Machine-learning estimates, not calculations

We ran ML-estimated r2SCAN+rVV10 on the Ga(111)/KDyS2(10-14) interface (remark: this method failed a lab check: work of separation) and found that its work of separation per unit area is 0.83 J m-2.
We ran ML-estimated r2SCAN+rVV10 on Fd-3m PrMg2(100) on Pm-3m Na3OCl(100) (remark: this method failed a lab check: work of separation) and found that its work of separation per unit area is 1.79 J m-2.
We ran ML-estimated r2SCAN+rVV10 on the AgMg(110)/HfSiO4(101) (zircon structure) interface (remark: this method failed a lab check: a work of adhesion's change between two substrates) and found that its interface separation energy is 1.42 J m-2.
When the TaSb2(001)/NiGe(011) interface is calculated with ML-estimated r2SCAN+rVV10, the work of separation per unit area is 2.66 J m-2.
When the Ni(001)/C(110) (diamond structure) interface is calculated with ML-estimated r2SCAN+rVV10 (remark: this method failed its lab check), the interface separation energy is 4.67 J m-2.
When the Sr(10-11)/WC(10-10) interface is calculated with ML-estimated r2SCAN+rVV10, the work of separation per unit area is 2.63 J m-2.
When the Zr5Al3C(10-10)/LaInO3(100) interface is calculated with ML-estimated r2SCAN+rVV10 (remark: this method failed a lab check: work of separation), the work of separation per unit area is 3.17 J m-2.
When the TiPtSn(110)/Bi2Sn2O7(110) interface is calculated with ML-estimated r2SCAN+rVV10, the work of separation per unit area is 1.76 J m-2.
We ran ML-estimated r2SCAN+rVV10 on Fd-3m LaRh2(110) on P6/mmm FeSn(10-10) and found that its work of separation per unit area is 2.77 J m-2.
We ran ML-estimated r2SCAN+rVV10 on the HfH2(101)/NiGe(011) interface and found that its work of separation per unit area is 2.05 J m-2.
We ran ML-estimated r2SCAN+rVV10 on the Ni3Sn4(001)/Ni3Se2(10-11) interface and found that its work of separation per unit area is 1.29 J m-2.
When the WSi2(001)/ZrTe3(001) interface is calculated with ML-estimated r2SCAN+rVV10, the work of separation per unit area is 0.94 J m-2.
We ran ML-estimated r2SCAN+rVV10 on the PtSi(100)/RbDyO2(10-14) interface (remark: this method failed a lab check: work of separation) and found that its work of separation per unit area is 1.65 J m-2.
When the Ru(0001)/Ta2B(101) (CuAl2 structure) interface is calculated with ML-estimated r2SCAN+rVV10 (remark: this method has passed no lab check, and failed one on pairs that react), the interface separation energy is 5.32 J m-2.
We ran ML-estimated r2SCAN+rVV10 on the ZrGe2(010)/Cs2PbCl6(100) interface (remark: this method failed a lab check: work of separation) and found that its work of separation per unit area is 0.32 J m-2.
When the Fe2B(101)/Sr2Sn(001) interface is calculated with ML-estimated r2SCAN+rVV10 (remark: this method failed a lab check: work of separation), the work of separation per unit area is 1.62 J m-2.
We ran ML-estimated r2SCAN+rVV10 on P-31m Ta2N(10-10) on I4/mcm Mo5Si3(101) and found that its work of separation per unit area is 4.91 J m-2.
We ran ML-estimated r2SCAN+rVV10 on Fd-3m C(110) on P-4m2 InGaSb2(100) [zincblende (110)] and found that its work of separation per unit area is 2.58 J m-2.
We ran ML-estimated r2SCAN+rVV10 on P63/mmc Cr2AlC(0001) on R-3m RbSmO2(0001) (remark: this method failed a lab check: work of separation) and found that its work of separation per unit area is 0.42 J m-2.
When the AuZn(111)/Be(10-11) interface is calculated with ML-estimated r2SCAN+rVV10, the work of separation per unit area is 2.56 J m-2.
We ran ML-estimated r2SCAN+rVV10 on the ScTe(10-13)/LiPd(0001) interface and found that its work of separation per unit area is 2.69 J m-2.
We ran ML-estimated r2SCAN+rVV10 on the Li(110)/TaC(110) (rock salt structure) interface (remark: this method has passed no lab check, and failed one on pairs that react) and found that its interface separation energy is 2.88 J m-2.
When the NdAlO3(11-20)/BiAlO3(11-20) interface is calculated with ML-estimated r2SCAN+rVV10, the work of separation per unit area is 3.22 J m-2.
We ran ML-estimated r2SCAN+rVV10 on the Na3P(0001)/FeSi(100) interface and found that its work of separation per unit area is 1.15 J m-2.